{"compound": "CaNpO4", "space_group": "P-1", "method": "ML-r2SCAN", "average sound velocity [km s⁻¹]": 2.97}
{"compound": "Ni5SiTe2", "space_group": "I4/mmm", "method": "ML-r²SCAN+rVV10", "average sound velocity [km s⁻¹]": 2.47}
{"compound": "CsGeSe3", "space_group": "P-31m", "method": "ML-r²SCAN+rVV10", "average sound velocity [km s⁻¹]": 1.50}
{"compound": "Na2CeCdSO3", "space_group": "P21", "method": "ML-r2SCAN", "average sound velocity [km s⁻¹]": 2.63}
{"compound": "SrPtZnAl2", "space_group": "I4mm", "method": "ML-r2SCAN", "average sound velocity [km s⁻¹]": 2.59}
{"compound": "MnSnO4", "space_group": "P2/m", "method": "ML-r²SCAN+rVV10", "average sound velocity [km s⁻¹]": 4.69}
{"compound": "Ca2Rh4ZnSi3", "space_group": "P-4m2", "method": "ML-r2SCAN", "average sound velocity [km s⁻¹]": 3.09}
{"compound": "TiNi4Rh5", "space_group": "P4/mmm", "method": "ML-r2SCAN", "average sound velocity [km s⁻¹]": 3.55}
{"compound": "La8Mg3Nb4CrO24", "space_group": "R-3", "method": "ML-r2SCAN", "average sound velocity [km s⁻¹]": 3.94}
{"compound": "Ba2La3Pd", "space_group": "Immm", "method": "ML-r2SCAN", "average sound velocity [km s⁻¹]": 1.51}
{"compound": "Pd2ZrIr", "space_group": "F-43m", "method": "ML-r2SCAN", "average sound velocity [km s⁻¹]": 2.57}
{"compound": "Zr5Nb13Ag2Bi4", "space_group": "Pm", "method": "ML-r2SCAN", "average sound velocity [km s⁻¹]": 2.30}
{"compound": "RhPtAuSc", "space_group": "Pmmm", "method": "ML-r2SCAN", "average sound velocity [km s⁻¹]": 2.64}
{"compound": "NaCa6LaMg3S11", "space_group": "P1", "method": "ML-r2SCAN", "average sound velocity [km s⁻¹]": 4.05}
{"compound": "K2SrAcF7", "space_group": "I41/amd", "method": "ML-r2SCAN", "average sound velocity [km s⁻¹]": 2.53}
{"compound": "Nb4SiSe8", "space_group": "F-43m", "method": "ML-r2SCAN", "average sound velocity [km s⁻¹]": 2.79}
{"compound": "Y4Ni12In", "space_group": "Amm2", "method": "ML-r2SCAN", "average sound velocity [km s⁻¹]": 2.98}
{"compound": "Si16H12Ba3N2O16", "space_group": "P-1", "method": "ML-r²SCAN+rVV10", "average sound velocity [km s⁻¹]": 3.02}
{"compound": "Cu2Ni4W6C", "space_group": "I-4m2", "method": "ML-r2SCAN", "average sound velocity [km s⁻¹]": 3.30}
{"compound": "RhTlSb2", "space_group": "P2/m", "method": "ML-r²SCAN+rVV10", "average sound velocity [km s⁻¹]": 1.66}
{"compound": "Mn5P4", "space_group": "I4/m", "method": "ML-r2SCAN", "average sound velocity [km s⁻¹]": 3.50}
{"compound": "ScNi2Cu", "space_group": "Fm-3m", "method": "ML-r2SCAN", "average sound velocity [km s⁻¹]": 2.59}
{"compound": "Na4ZnP2", "space_group": "R-3m", "method": "ML-r²SCAN+rVV10", "average sound velocity [km s⁻¹]": 2.85}
{"compound": "V20Si2Ge3Te40", "space_group": "I4/mmm", "method": "ML-r2SCAN", "average sound velocity [km s⁻¹]": 2.34}